Sample: LuGe7Ru3Pt. Known ML-estimated Young's modulus E: 211 GPa.

Thanks — so KTlTe has an ML-estimated band-gap energy of 1.65 eV, right?